Estimates from a network trained on simulations for materials that may not exist.

At the ML-r2SCAN level, a dilute Ag solute in Zn (I4/mmm) shows a heat of solution from its element of 0.3 eV.
At the ML-r2SCAN+rVV10 level, Na2O(110) on top of CuGaSe2(101) (remark: this method failed a lab check) shows a work of separation of 1.1 J/m².
According to ML-r2SCAN, the (-111) face of Nb1 O5 Sb1 (P-1) (from the bulk band edges) has an ionization potential of 8.2 eV.
According to ML-r2SCAN+rVV10, Al3Sc(111) on S-ended Ti2SC(0001) (211 MAX structure) (remark: this method failed a lab check) has a work of separation of 1.9 J/m².